Estimates, from a fitted model

For each compound: ML-estimated band gap [eV]; ML-estimated incompressibility [GPa]; ML-estimated enthalpy of formation [eV/atom]; ML-estimated thermal conductivity [W/(m K)]; ML-estimated modulus of rigidity [gigapascals]
aluminium monoselenide is 2.32, 30, -1.0, 14.3, 18.1
Ba<sub>3</sub>Yb<sub>1.9</sub>Dy<sub>0.1</sub>WO<sub>9</sub> is 3.95, 130, -3.3, 2.64, 65
Zn4TiSe6 is 1.58, 45, -0.9, 1.53, 22.7
Na<sub>2</sub>CdI<sub>4</sub> is 3.60, 13, -1.1, 0.493, 5.4
CsCeMnTe<sub>3</sub> is 1.49, 17, -1.3, 0.71, 9.5
OSmAlF6 is 6.18, 69, -3.7, 2.84, 35.7
AgSbTe<sub>5</sub>O<sub>13</sub> is 3.10, 46, -1.1, 1.30, 23.5
CuGeTe2 is 0.63, 48, -0.13, 3.81, 19.9
Nd<sub>2</sub>S<sub>4</sub>Hg [Fd-3m, no. 227] is 1.88, 70, -1.7, 1.35, 23.0
SiTiO<sub>4</sub> is 4.21, 170, -3.2, 6.1, 89
Bi2Sn0.63Ge0.37Te4 is 0.19, 35, -0.24, 0.64, 18.8
ErFeBi3BrO7 is 1.78, 72, -1.8, 1.29, 34.1
MnTe<sub>1.4</sub>S<sub>0.6</sub> is 0.88, 40, -0.51, 1.49, 25.7
Sr<sub>2</sub>ErSeI<sub>5</sub> is 3.20, 20, -1.9, 0.62, 10.8
LaHo<sub>3</sub>S<sub>5.22</sub>Se<sub>0.78</sub> is 2.24, 74, -2.4, 1.32, 34.4
La0.9As0.1PS is 1.16, 76, -1.7, 1.71, 39.8
SbBrO is 2.99, 25, -1.1, 1.48, 15.1
Gd<sub>2</sub>Ge<sub>0.05</sub>Si<sub>0.95</sub>O<sub>5</sub> is 6.28, 120, -3.6, 2.54, 58
Rb₂CuSbO₃ is 2.28, 27, -1.5, 0.96, 12.1
Sr<sub>0.25</sub>Cr<sub>2</sub>Cd<sub>0.75</sub>O<sub>4</sub> is 2.57, 190, -2.3, 4.96, 66
Cs<sub>2</sub>NaInI<sub>6</sub> is 2.18, 13, -1.3, 0.363, 6.2
CePbO₂Cl [I4/mmm] is 2.59, 68, -2.6, 1.53, 32.0
Be<sub>0.95</sub>Ba<sub>0.05</sub>Ag<sub>2</sub>SiSe<sub>4</sub> is 2.69, 60, -0.51, 0.452, 18.9
Ni<sub>2</sub>Sb<sub>7</sub>HS<sub>14</sub> is 1.14, 30, -0.30, 1.14, 16.9
Ca3IrNF7 is 2.94, 69, -2.9, 1.21, 31.0
GaSb0.9Bi0.1 is 0.44, 57, -0.19, 8.5, 31.6
HfTe<sub>2.85</sub>Ti<sub>0.15</sub>O<sub>8</sub> is 4.00, 35, -1.9, 1.45, 32.4
KY(PS3)2 is 3.11, 25, -1.2, 1.09, 13.2
In<sub>0.18</sub>Ga<sub>0.82</sub>Se is 1.91, 34, -0.76, 5.5, 17.9
CuRbSe<sub>2</sub> is 1.23, 20, -0.67, 0.91, 10.1
Ga<sub>2</sub>HgO<sub>4</sub> is 2.98, 160, -1.7, 4.25, 47.5
KSr2Ag3S5 is 1.82, 45, -1.2, 0.73, 21.6